Compound & Space group & Theory & E$_{form}$ [eV per atom] \\
\hline
tetragonal La$_{9}$Y$_{6}$Ag$_{10}$ & I4/mmm, no. 139 & ML-r²SCAN+rVV10 & -0.21 \\
triclinic CsHg$_{4}$Ga$_{5}$Se$_{12}$ & P1, no. 1 & ML-r²SCAN+rVV10 & -0.62 \\
tetragonal Al$_{5}$AsN$_{4}$ & I$\bar{4}$, no. 82 & ML-HSE06 & -1.17 \\
InScTe3 & Cm & ML-r2SCAN & -0.91 \\
tetragonal Si$_{12}$Te$_{4}$PtAuSe$_{6}$ & I4$_{1}$/a, no. 88 & ML-r²SCAN+rVV10 & -0.16 \\
monoclinic CoRh$_{3}$Sb$_{4}$ & C2/m, no. 12 & ML-r2SCAN & -0.37 \\
orthorhombic TaCu$_{2}$MoPd$_{2}$Rh$_{2}$ & Pmm2, no. 25 & ML-r2SCAN & -0.23 \\
monoclinic RbCeMgTe$_{3}$ & P2$_{1}$/c, no. 14 & ML-r²SCAN+rVV10 & -1.44 \\
tetragonal Mg$_{2}$Al$_{4}$SnGeN$_{8}$ & I$\bar{4}$2m, no. 121 & ML-r2SCAN & -1.08 \\
cubic Rh$_{2}$ZrIn & Fm$\bar{3}$m, no. 225 & ML-r2SCAN & -0.84 \\
Y4Ta2Si3C3 & C2/c & ML-PBEsol & -0.64 \\
triclinic BiB$_{4}$RuO$_{9}$ & P$\bar{1}$, no. 2 & ML-r2SCAN & -2.05 \\